# Values estimated by a neural network for known or invented materials

[ML-r²SCAN+rVV10] TiC (100)/Hf (10-10) junction (remark: this method failed a lab check): ideal work of separation (W_sep) = 3.60 J m-2
[ML-r²SCAN+rVV10 with HSE06 band edges] Ba2NF (01-12) with a SrSb2O6 (10-11) overlayer: ΔEv (film relative to the substrate) = -3.96 eV